Surrogate-model predictions

According to estimated r2SCAN+rVV10, Cmcm NbB(010) on Pm-3m RuAl(100) has a work per unit area to separate the interface into two free surfaces of 5.55 J/m2. At the estimated r2SCAN+rVV10 level, the hexagonal CdS(10-10)/CaO2(001) interface shows a work per unit area to separate the interface into two free surfaces of 0.4 J/m2. According to estimated r2SCAN+rVV10, the ZrSi2(001)/Si(110) interface (remark: this method failed a lab check: work of separation) has a work per unit area to separate the interface into two free surfaces of 2.12 J/m2. At the estimated r2SCAN+rVV10 level, the NbB(001)/BeO2H2(011) interface (remark: this method failed a lab check: work of separation) shows a work per unit area to separate the interface into two free surfaces of 1.07 J/m2. At the estimated r2SCAN+rVV10 level, the MnTe(0001)/BaZnOS(011) interface shows a work per unit area to separate the interface into two free surfaces of 0.66 J/m2. According to estimated r2SCAN+rVV10, the InP(111)B/MgO2H2(0001) interface has a work per unit area to separate the interface into two free surfaces of 0.61 J/m2. At the estimated r2SCAN+rVV10 level, the HfMo2(111)/Ba3P2O8(0001) interface (remark: this method failed a lab check: work of separation) shows a work per unit area to separate the interface into two free surfaces of 1.44 J/m2. According to estimated r2SCAN+rVV10, Y(0001) on top of CeO2(111) (remark: this method failed a lab check: a work of adhesion's change between two substrates) has a reversible work per unit area to separate the interface into two free surfaces of 3.07 J/m2.